Learned estimates of DFT results for real and hypothetical materials (not first-principles results)

Formula  Space group  Theory  μ_0M_s [T]
V$_2$Ni$_{12}$GeAu  Fm-3m, #225  ML-r²SCAN  0.04